Estimated by a model fitted to DFT

compound & system & method & result \\
\hline
alpha-quartz SiO2 & 1NN complex of the Cu interstitial with N at a site normally held by O & surrogate HSE06 & energy gain upon N_O(-1) + Cu_i(-1) → N_O–Cu_i(-2) -0.25 eV \\
monoclinic ZrO2 & Zn on Zr's site next to interstitial Ni & ML-HSE06 & binding energy in the neutral charge state 4.83 eV \\